Machine-learning estimates, not calculations

Calculations on InTe (110) on Na (100) with ML-predicted r2SCAN+rVV10 yield a work of separation of 1.1 J/m².
With ML-predicted r2SCAN+rVV10, we obtain for Pnma PdGe(011) on Pnma PtSi(100) a work of separation of 2.8 J/m².